Rough figures, taken from calculations and perturbed at random.

For tetragonal LaOBr(001) on tetragonal BaWO₄(001), the barrier height for holes going from LaOBr to BaWO₄ at the approximate r2SCAN+rVV10 with HSE06 band edges level of theory is about 0.4 eV.
Modelling t-ZrO₂(100) on orthorhombic NaAlF₄(010) with approximate r2SCAN+rVV10 with HSE06 band edges, one finds that the barrier height for holes going from ZrO₂ to NaAlF₄ is 3.22 eV.
For reference, the approximate r2SCAN+rVV10 with HSE06 band edges barrier height for holes going from Sr₂ZnN₂ to HfSe₂ for tetragonal Sr₂ZnN₂(001) on trigonal HfSe₂(0001) is about 0.8 eV.
Method: approximate r2SCAN+rVV10 with HSE06 band edges; property: barrier height for holes going from MoO₃ to BaTiO₃; structure: orthorhombic MoO₃(100) on tetragonal BaTiO₃(110); value: about -2.5 eV.
Approximate r2SCAN+rVV10 with HSE06 band edges | cubic GeTe(110) on tetragonal CuAlS₂(110) | barrier height for holes going from GeTe to CuAlS₂ | about 2.12 eV
Based on approximate r2SCAN+rVV10 with HSE06 band edges, the barrier height for holes going from HfO₂ to AlPO₄ for cubic HfO₂(110) on trigonal AlPO₄(101̄0) is estimated at 1.35 eV.
